Estimates, from a fitted model

# ML-estimated thermal conductivity [W/(m K)]; ML-estimated formation enthalpy [eV/at.]; ML-estimated Vickers hardness [GPa]; ML-estimated Young modulus [gigapascals]; ML-estimated shear modulus [GPa]
Gd6Y5Br3O15 is 2.39 -3.66 5.0 122 48.0
Nd3Gd2Sb3Se6O6 is 1.34 -2.23 3.15 78 31.2
Bi8S9 is 0.90 -0.31 1.09 47.5 19.0
LaTlS2 is 1.22 -1.71 1.39 55 21.0
Cd2Ge0.4C0.6 is 4.07 0.33 2.99 88 34.1
PCl5 is 1.23 -0.75 0.66 11.5 4.45
B0.01Ba1.99Nb2O7 is 1.22 -3.19 6.1 140 54
Gd2.93Pb0.07Co5O12 is 5.0 -2.29 12.0 207 82
Zn0.8Sr0.2F2 is 1.77 -2.97 2.70 72 26.9
Ga2Si2O7 is 7.9 -2.73 11.4 197 72
Mg7Ag2As4I6 is 0.90 -0.83 1.64 36.2 13.9
ZnSiPAs is 11.7 -0.34 10.3 127 50.0
MgSnP2 is 7.8 -0.42 4.84 74 28.4
TlAgSe0.6O0.4 is 0.338 -0.36 0.88 41.3 15.7
CsScZn2S4 is 1.33 -1.51 2.65 57 22.0
CaMg2P2 is 6.7 -1.12 4.76 105 43.1
Be0.9Zn0.1O is 21.7 -2.98 12.0 305 123
LuYO3 is 4.68 -3.92 9.0 201 78
Cu3NbS3.96Se0.04 is 3.89 -0.71 3.28 62 25.2
K2LiHoF6 is 1.71 -3.65 1.50 60 24.5
Cl2La3O10Sb3Te6 is 1.39 -1.87 2.62 63 25.5
GaGeTe3 is 1.04 -0.27 1.63 41.0 15.9
BaBiPd is 9.1 -0.86 1.89 52 19.1
Mg0.95Ni0.05Br2 is 2.14 -1.72 0.99 29.5 11.8
CdI is 0.74 -0.51 0.388 23.1 8.7
MgGeAs2 is 8.4 -0.34 5.5 71 27.4
ZnPAsGe is 9.7 -0.25 9.0 114 45.6
Nd2C2O7 is 1.50 -2.78 4.20 109 43.0
KBiTe2 is 0.78 -0.61 0.73 39.7 15.8
Sr3AsSb2 is 1.27 -1.10 2.41 55 22.1
AlHSe is 6.8 -0.62 2.04 32.0 13.0
CdFPbSbS3 is 0.60 -0.86 1.21 42.6 17.0